Surrogate-model predictions

We ran surrogate DFT-HSE06 on a vacancy of P next to interstitial Na in zinc-blende InP (space group F-43m) and found that its pairing energy for $\mathrm{Va_{P}}$′ + $\mathrm{Na_{i}}^{•}$ → ($\mathrm{Va_{P}}$–$\mathrm{Na_{i}}$)$^{×}$ (positive = bound) is 0.66 eV.
When a Si dopant on a Mo site paired with a Ta dopant on a Mo site in molybdenite (molybdenum(IV) sulfide) (space group P6$_{3}$/mmc, #194) is calculated with ML-predicted DFT-HSE06, the pairing energy for neutral pair from neutral constituents (positive = bound) is 0.02 eV.